WSe₂(0001) deposited on Cu(111) by ML-r²SCAN+rVV10 (remark: this method failed a lab check) -> work of separation 0.93 J/m²